Surrogate-model predictions

α-quartz GeO$_{2}$ [P3$_{1}$21, No. 152], Mn interstitial next to a Ni interstitial by estimated HSE => complex binding energy for (Mn$_{\mathrm{i}}$-Ni$_{\mathrm{i}}$)[0] from Mn$_{\mathrm{i}}$[0] + Ni$_{\mathrm{i}}$[0] (positive if bound) 0.56 eV
O$_{2}$Zr [P2$_{1}$/c, No. 14], Pd$_{\mathrm{i}}$ migration, monoclinic, 1+ charge state by ML-r²SCAN => migration barrier 2.74 eV